Surrogate-model predictions (not first-principles results):

* TaMoS4 homobilayer: ML-r²SCAN+rVV10 (remark: this method failed a lab check) energy per unit area required to separate the layers 0.376 J/m2
* ordered Cd0.5Zn0.5Se (Cm, #8), selenium-on-cadmium antisite: ML-r²SCAN+rVV10 with HSE06 band edges (remark: further charges may be stable) (-1/0) acceptor level above the valence band 1.57 eV
* Li2BrF·H2O (P21, #4): ML-r²SCAN and r²SCAN+rVV10 high-frequency dielectric constant ε∞ 2.34
* V3LiO7 (Pnma, #62), Li–V antisite pair, charge: 0: ML-r²SCAN+U antisite pair formation energy (nearby sites) 1.26 eV
* a-Si0.69Sr0.31O1.13N0.38: ML-r2SCAN (remark: a learned potential made the glass) estimated band gap (tail states included) 3.43 eV
* HfY on amorphous ZrO2 with 2 O/nm² between them: ML-r2SCAN (remark: a learned potential made the glass; this method failed a lab check) Φm,eff 3.52 eV
* SrMnTe2Si2 (P-3m1, #164): ML-r2SCAN bulk modulus B 49.0 GPa
* Si/Zn0.4375Cd0.3125Mg0.25S0.125Se0.875 heterojunction (substrate: Ge(110)): ML-HSE06 with spin–orbit coupling (remark: this method failed a lab check) conduction band offset ΔEc (positive if lower in Si) 0.14 eV
* a-SiO2/(Ba,Al)Ox/a-HfO2 (Ba:Al = 75:25 in the interlayer): ML-r2SCAN (remark: a learned potential made the glass; this method failed a lab check; the HfO2 is largely crystalline) shift in threshold voltage -1.076 V
* Be(0001) in contact with TaN-terminated TaN(0001) (ε-TaN structure): ML-r²SCAN+rVV10 (remark: this method failed a lab check) reversible work per unit area to separate the interface into two free surfaces 2.38 J/m2
* NaSr4B3O9 (Ama2, #40): ML-r2SCAN me* 0.53 m₀
* SnIn12Mg7 (R-3, #148), (3-1-21)-oriented surface: ML-r2SCAN surface formation energy 0.49 J/m2
* tetragonal InGaSb2(100) [zincblende (110)] covered by hexagonal NbSe2(0001): ML-r²SCAN+rVV10 with HSE06 band edges (remark: this method failed a lab check) Schottky barrier Φn 0.21 eV
* Ga4Si4As3Pt (Pc, #7): ML-r2SCAN plasma energy ħω_p 2.60 eV
* amorphous N62Al19P19 oxide: ML-r²SCAN+rVV10 (remark: a learned potential made the glass) formation energy per atom -1.77 eV atom⁻¹
* Y2HfZr4Al12 (Cmm2): ML-HSE06 estimated band-gap energy 0.00 eV